* Sr₃Si₅ (P6̄2m, no. 189): ML-DFT-r2SCAN modulus of elasticity in shear 36 GPa